Values estimated by a neural network for possibly hypothetical materials (not calculations)

## junction between Ga₀.₁₈₇₅In₀.₈₁₂₅P and Cd₀.₈₇₅Mg₀.₁₂₅S₀.₈₁₂₅Te₀.₁₈₇₅ on InP(001)
ML-HSE06 + SOC results
remark: this method failed a lab check
electron barrier from the first layer into the second: -0.12 eV

## junction between germanium and Ge₀.₄₆₈₇₅Si₀.₅₃₁₂₅ on GaAs(110)
ML-HSE06 + SOC results
remark: this method failed a lab check
electron barrier from the first layer into the second: -0.16 eV

## junction between Si₀.₆₈₇₅Ge₀.₂₁₈₇₅Sn₀.₀₉₃₇₅ and silicon on Si₀.₉₆₈₇₅Sn₀.₀₃₁₂₅(001)
ML-HSE06 + SOC results
remark: this method failed a lab check
electron barrier from the first layer into the second: -0.14 eV

## Si0.03125Ge0.96875/Si0.875Sn0.125 on Mo(001)
ML-HSE06 + SOC results
remark: this method failed a lab check
electron barrier from the first layer into the second: -0.32 eV

## Ge/Si0.03125Ge0.96875 on Si0.96875Ge0.03125(001)
ML-HSE06 + SOC results
remark: this method failed a lab check
electron barrier from the first layer into the second: -0.02 eV

## junction between In₀.₆₂₅Al₀.₁₈₇₅Ga₀.₁₈₇₅As and Al₀.₁₈₇₅In₀.₈₁₂₅Sb on ZnTe(001)
ML-HSE06 + SOC results
remark: this method failed a lab check
electron barrier from the first layer into the second: 0.70 eV

## junction between GaP₀.₈₇₅As₀.₁₂₅ and ZnTe₀.₇₅S₀.₂₅ on GaAs(001)
ML-HSE06 + SOC results
remark: this method failed a lab check
electron barrier from the first layer into the second: 0.37 eV

## In0.9375Al0.0625As0.9375Sb0.0625/In0.75Al0.1875Ga0.0625As0.6875Sb0.3125 on GaAs(001)
ML-HSE06 + SOC results
remark: this method failed a lab check
electron barrier from the first layer into the second: 0.30 eV

## junction between Ga₀.₈₁₂₅Al₀.₁₈₇₅N and Ga₀.₇₅In₀.₂₅N on Al₀.₁₈₇₅Ga₀.₈₁₂₅N(0001)
ML-HSE06 + SOC results
remark: this method failed a lab check
electron barrier from the first layer into the second: -0.90 eV

## GaAs/In0.875Al0.125P on InP(110)
ML-HSE06 + SOC results
remark: this method failed a lab check
electron barrier from the first layer into the second: 0.39 eV

## junction between Ga₀.₅Al₀.₅N and Al₀.₈₁₂₅In₀.₁₈₇₅N on ZnO(0001)
ML-HSE06 + SOC results
remark: this method failed a lab check
electron barrier from the first layer into the second: -0.18 eV

## In0.5Ga0.5As/AlSb on GaSb(001)
ML-HSE06 + SOC results
remark: this method failed a lab check
electron barrier from the first layer into the second: 1.31 eV

## MgS0.9375Se0.0625/In0.1875Al0.8125P on GaAs(001)
ML-HSE06 + SOC results
remark: this method failed a lab check
electron barrier from the first layer into the second: -0.51 eV

## junction between In₀.₂₅Ga₀.₇₅As₀.₆₂₅P₀.₃₇₅ and In₀.₇₅Ga₀.₂₅As₀.₁₂₅P₀.₈₇₅ on GaAs₀.₅P₀.₅(110)
ML-HSE06 + SOC results
remark: this method failed a lab check
electron barrier from the first layer into the second: -0.20 eV

## AlAs/In0.625Al0.375As0.8125Sb0.1875 on GaAs(001)
ML-HSE06 + SOC results
remark: this method failed a lab check
electron barrier from the first layer into the second: -0.21 eV

## junction between Ge₀.₉₃₇₅Si₀.₀₆₂₅ and Ge₀.₅Si₀.₅ on Si₀.₅Ge₀.₅(110)
ML-HSE06 + SOC results
remark: this method failed a lab check
electron barrier from the first layer into the second: -0.10 eV

## junction between Ga₀.₈₁₂₅Al₀.₁₈₇₅As and AlSb₀.₃₁₂₅P₀.₆₈₇₅ on GaAs(001)
ML-HSE06 + SOC results
remark: this method failed a lab check
electron barrier from the first layer into the second: -0.20 eV

## junction between Al₀.₇₅In₀.₂₅N and Ga₀.₆₂₅In₀.₃₇₅N on GaN(0001)
ML-HSE06 + SOC results
remark: this method failed a lab check
electron barrier from the first layer into the second: -1.01 eV

## junction between Ga₀.₈₁₂₅In₀.₁₈₇₅N and In₀.₁₂₅Al₀.₁₂₅Ga₀.₇₅N on GaN(0001)
ML-HSE06 + SOC results
remark: this method failed a lab check
electron barrier from the first layer into the second: 0.31 eV

## junction between Ga₀.₆₈₇₅In₀.₃₁₂₅P and AlAs₀.₆₂₅P₀.₂₅Sb₀.₁₂₅ on GaAs(110)
ML-HSE06 + SOC results
remark: this method failed a lab check
electron barrier from the first layer into the second: -0.19 eV

## GaAs0.875P0.125/AlAs0.5625P0.4375 on GaAs(001)
ML-HSE06 + SOC results
remark: this method failed a lab check
electron barrier from the first layer into the second: -0.18 eV

## junction between In₀.₁₂₅Al₀.₈₇₅As₀.₇₅P₀.₂₅ and Al₀.₉₃₇₅In₀.₀₆₂₅Sb on In₀.₀₉Ga₀.₉₁As(001)
ML-HSE06 + SOC results
remark: this method failed a lab check
electron barrier from the first layer into the second: -0.07 eV

## junction between In₀.₀₆₂₅Ga₀.₉₃₇₅As₀.₆₂₅Sb₀.₃₇₅ and GaAs₀.₀₆₂₅P₀.₄₃₇₅Sb₀.₅ on GaAs(110)
ML-HSE06 + SOC results
remark: this method failed a lab check
electron barrier from the first layer into the second: 0.19 eV

## AlSb/In0.5625Al0.4375As on InP(001)
ML-HSE06 + SOC results
remark: this method failed a lab check
electron barrier from the first layer into the second: -0.46 eV